A fitted model's guesses for possibly hypothetical materials (not calculations).

## Sr4MgTi8Hg3O24 (P-1)
ML-DFT (r2SCAN) results
reflectivity below the band gap: 0.146

## monoclinic La3ONSe2 (C2/m)
ML-DFT (r2SCAN) results
reflectivity below the band gap: 0.178

## orthorhombic lanthanum magnesium tantalum nitride (LaMg2TaN4) (Pmn2_1)
ML-DFT (r2SCAN) results
reflectivity below the band gap: 0.158

## SrAl2Si2O8 (P1)
ML-hybrid DFT (HSE06) results
reflectivity below the band gap: 0.0483

## tetragonal calcium cadmium telluride (CaCdTe2) (P-42_1m)
ML-hybrid DFT (HSE06) results
reflectivity below the band gap: 0.210

## orthorhombic barium manganese oxide (Ba8Mn8O23) (Amm2)
ML-hybrid DFT (HSE06) results
reflectivity below the band gap: 0.136

## BaY2S4 (Pmmn)
ML-r²SCAN and HSE06 results
reflectivity below the band gap: 0.147

## hexagonal GaNO4 (P6_3/m)
ML-DFT (r2SCAN) results
reflectivity below the band gap: 0.0533

## rhombohedral Ge2O3 (R-3c)
ML-r²SCAN and HSE06 results
reflectivity below the band gap: 0.110

## monoclinic Zn2P2O7 (C2/m)
ML-r²SCAN and HSE06 results
reflectivity below the band gap: 0.069

## rhombohedral lithium beryllium nitride (LiBe4N3) (R-3m)
ML-r²SCAN and r²SCAN+rVV10 results
reflectivity below the band gap: 0.126

## orthorhombic Ca3Y3In2BiB6O21 (Cmm2)
ML-DFT (r2SCAN) results
reflectivity below the band gap: 0.097